{"compound": "BiHoSe3", "space_group": "Pnma", "method": "ML-HSE06 hybrid DFT", "remark": "4f levels left out", "estimated E_gap with SO coupling [eV]": 1.31}
{"compound": "RbDy2Cl7", "space_group": "P21/c, monoclinic", "method": "ML-r²SCAN+rVV10", "ratio of bulk modulus to shear modulus": 2.22}
{"compound": "MnNiAl", "space_group": "P63/mmc", "method": "ML-r2SCAN meta-GGA", "transverse acoustic velocity [km/s]": 3.44}
{"compound": "Y12SiB3S8", "space_group": "Pca21, orthorhombic", "method": "ML-r2SCAN meta-GGA", "volumetric mass density [g/cm³]": 4.55}